Surrogate-model predictions for known or invented materials (not first-principles results)

ML-r²SCAN+rVV10 with HSE06 band edges run on Ir(100) on CaSnF6(01-12) (remark: this method failed a lab check) finished: electron barrier height = 1.7 eV